Values estimated by a neural network for possibly hypothetical materials (not simulated directly).

RhSF (P2/m) by ML-r²SCAN (remark: without LO-TO splitting) => maximum zone-center phonon frequency (no LO-TO splitting) 451 cm⁻¹
ZnO(0001) contacted by YB12 by ML-r²SCAN => interfacial energy per unit area (γ_int) -2.03 J/m^2